Approximate values: calculated results with some random noise added.

For P for Si in plane 4 (site 1, with 1 Ge and 3 Si as neighbours) at a contact of amorphous Ti0.50(Si,Ge)0.50 on Si0.5Ge0.5, sample 4, the approximate r2SCAN (Ansatz, unrelaxed) change in electron barrier height (ΔΦB,n) is -0.58 eV.
Using approximate r²SCAN, we find that the interfacial segregation energy relative to bulk In0.5Al0.5As for a substitutional Mg impurity (Al or In site) at the In0.5Al0.5As/InP(001) interface (1.43×10¹⁴ atoms/cm²) is about 0.0 eV.
The value we adopt for the approximate r²SCAN band offset shift (Si0.5Ge0.5 − Si) of C in place of Ge or Si at the interface of Si0.5Ge0.5 on Si(111) (1.95×10¹⁴ per cm²) (remark: the alloy is an ordered stand-in) is about -0.08 eV.
With exchange and correlation described by approximate r²SCAN, the segregation energy at the most favorable site for Te in Cu at 800 K is -1.12 eV.
For reference, the approximate r2SCAN (VASP, on a learned potential's structure, cutoff ev: 450, grain ang: 16, mesh ang: 32, relaxed ang: 11, semicore: True) mean segregation energy ΔE_seg per point defect for a Σ3(111) molybdenum grain boundary containing a compressed-site vacancy is about -2.9 eV.
Method: approximate r2SCAN+rVV10 with HSE06 band edges; property: valence band offset of ZrNCl with respect to LaOBr; structure: a lanthanum oxybromide/zirconium nitride chloride heterobilayer (remark: this method failed a lab check: barrier for holes); value: about 0.1 eV.
As for a pair made of magnesium substituting for hafnium and tungsten substituting for hafnium (Mg_Hf–W_Hf) in monoclinic ordered Hf0.5Zr0.5O2 (No. 7, alloy in an ordered configuration) (remark: the host may rearrange around Mg_Hf(0)), the pairing energy (positive means attraction) for neutral defects with approximate HSE comes out at about 4.65 eV.
